Estimates from a network trained on simulations (not calculations)

Crystal & Symmetry & System & Functional & Remark & (+/0) charge transition level above the VBM [eV] \\
\hline
RbHf2Sb3O12 & R-3c & N on O's site & ML-HSE06 & further charges may be stable & 1.23 \\
K$_8$Cu$_{12}$I$_3$BrO$_8$ & R-3m & copper-site vanadium & ML-HSE06 & further charges may be stable & 1.78 \\
ScNbO4 & C2/m & interstitial O & ML-r2SCAN with HSE06 band edges & further charges may be stable & 1.69 \\
AgZn2InSe4 & I-42m & In vacancy & ML-HSE06 & further charges may be stable & 0.48 \\
BeZn$_7$Te$_8$ & F-43m & zinc-on-tellurium antisite (Zn$_{Te}$) & ML-HSE06 & further charges may be stable & 0.89 \\
La$_2$Ag$_2$O$_2$TeSe & P4mm & lanthanum-site cobalt (Co$_{La}$) & ML-r2SCAN with HSE06 band edges & further charges may be stable & 0.03 \\
Ca$_4$SiN$_4$ & P2$_1$/c & calcium-site lanthanum (La$_{Ca}$) & ML-HSE06 & further charges may be stable & 2.43 \\
Nb$_2$S$_9$ & P-1 & sulfur-site bismuth (Bi$_{S}$) & ML-DD-RSH-CAM & further charges may be stable & 0.38 \\
BaCa$_6$V$_4$O$_{17}$ & C2/c & oxygen monovacancy (v$_{O}$) & ML-HSE06 & further charges may be stable & 4.37 \\
HfO2 & P21/c & Nb on Hf's site & ML-HSE06 & further charges may be stable & 3.60 \\
Gd$_3$Al$_5$O$_{12}$ garnet & - & oxygen monovacancy (V$_{O}$) & ML-DD-RSH-CAM & further charges may be stable & 5.09 \\
Be5Te3O2 & I-4m2 & interstitial Be & ML-r2SCAN with HSE06 band edges & further charges may be stable & 2.02 \\
ordered InAs$_{0.5}$P$_{0.5}$ & I-42d & interstitial hydrogen (H$_{i}$) & ML-DD-RSH-CAM & further charges may be stable & 0.97 \\
ordered Zr$_{0.75}$Ti$_{0.25}$O$_2$ & I-42m & titanium-site niobium (Nb$_{Ti}$) & ML-HSE06 & further charges may be stable & 4.09 \\
Ca$_2$Si$_5$N$_8$ & Pmn2$_1$ & nitrogen-site tellurium (Te$_{N}$) & ML-r2SCAN with HSE06 band edges & further charges may be stable & 3.37 \\
SrGa$_2$Ge$_2$O$_8$ & P2$_1$/c & gallium-site gold (Au$_{Ga}$) & ML-HSE06 & further charges may be stable & 1.53 \\